Surrogate-model predictions

| compound | case | functional | binding energy (positive if they attract) (Fermi level at the host's own trapped hole's level) [eV] |
|---|---|---|---|
| polar orthorhombic HfO2 | Fe atom occupying a Hf site beside substitutional Fe on the Hf sublattice | ML-predicted HSE06 | -0.07 |